Estimates for ideal, clean interfaces

Formula & Functional & Remark & W$_{sep}$ [J/m^2] \\
\hline
interface between rhodium (111) and Mo-ended strontium molybdate(IV) (001) & ML-estimated r2SCAN+rVV10 & this method has passed no lab check, and failed one on pairs that react & 2.81 \\